Compound	Space group	Theory	ε(0)
LaSrKCl6	P-31c	ML-r2SCAN and r2SCAN+rVV10	5.99